Estimates for ideal, clean interfaces

Calculations on Cr(111) (Im-3m) on a Mg(0001) (P63/mmc) substrate with ML-predicted r²SCAN+rVV10 yield a separation work of 2.3 J m⁻².

With ML-predicted r²SCAN+rVV10, we obtain for Pm-3m Ti3AlC(100) on Pm-3m SrTl(111) a separation work of 1.7 J m⁻².

Calculations on ZrPtGe(001) (Pnma) on a PrBr3(10-10) (P63/m) substrate with ML-predicted r²SCAN+rVV10 (remark: this method failed a lab check: work of separation) yield a separation work of 0.6 J m⁻².

Calculations on PrCd(110) (Pm-3m) on a ScRh3(111) (Pm-3m) substrate with ML-predicted r²SCAN+rVV10 yield a separation work of 3.2 J m⁻².

With ML-predicted r²SCAN+rVV10, we obtain for AcCl3(10-10) (P63/m) on a RuAl2(001) (Fddd) substrate a separation work of 0.5 J m⁻².

Calculations on LiO(0001) (P63/mmc) on a SrSb2O6(11-20) (P-31m) substrate with ML-predicted r²SCAN+rVV10 yield a separation work of 1 J m⁻².

With ML-predicted r²SCAN+rVV10, we obtain for Ti5Si3(0001) (P63/mcm) on a TiAl3(001) (I4/mmm) substrate a separation work of 3.4 J m⁻².

Calculations on RbLuSe2(10-11) (R-3m) on a RbLaS2(10-11) (R-3m) substrate with ML-predicted r²SCAN+rVV10 yield a separation work of 0.5 J m⁻².

Calculations on W(111) (Pm-3n) on a Ba4Sb2O(001) (I4/mmm) substrate with ML-predicted r²SCAN+rVV10 (remark: this method failed a lab check: work of separation) yield a separation work of 1.8 J m⁻².

With ML-predicted r²SCAN+rVV10, we obtain for FeSe2(101) (Pnnm) on a Rb2PtS2(011) (Immm) substrate a separation work of 0.4 J m⁻².

With ML-predicted r²SCAN+rVV10, we obtain for In(001) (I4/mmm) on a NbB2(10-11) (P6/mmm) substrate a separation work of 1.6 J m⁻².

With ML-predicted r²SCAN+rVV10, we obtain for Li(110) (Im-3m) on an AlGaAs2(100) (P-4m2) [zincblende (110)] substrate (remark: this method failed a lab check: work of separation) a separation work of 1.5 J m⁻².

With ML-predicted r²SCAN+rVV10, we obtain for NaBr(100) (Fm-3m) on a BaMoO4(001) (I41/a) substrate a separation work of 0.3 J m⁻².

Calculations on TmIn3(100) (Pm-3m) on an Ag(100) (Fm-3m) substrate with ML-predicted r²SCAN+rVV10 yield a separation work of 2 J m⁻².

With ML-predicted r²SCAN+rVV10, we obtain for a Cu(111)/Sr-ended SrSnO3(010) (orthorhombic perovskite structure) stack (remark: this method failed a lab check: a work of adhesion's change between two substrates) an ideal work of separation (W_sep) of 1.1 J m⁻².

Calculations on BaAg5(10-10) (P6/mmm) on a TiO2(100) (P42/mnm) substrate with ML-predicted r²SCAN+rVV10 (remark: this method failed a lab check: work of separation) yield a separation work of 1.3 J m⁻².